ML estimates for possibly hypothetical materials (not simulated directly).

ML-HSE06 hybrid DFT run on Cu9Be4AgSi4B2S20 (P1) finished: predicted band-gap energy = 3.1 eV
ML-HSE06 hybrid DFT run on BaGe2PN5 (P212121) finished: predicted band-gap energy = 4.1 eV
ML-GW (G₀W₀@r2SCAN) run on CaAl4P2N2O (I-4m2) finished: predicted band-gap energy = 3.1 eV
ML-HSE06 hybrid DFT run on ZnCu2Mo2Rh2O11 (Fdd2) finished: predicted band-gap energy = 1.8 eV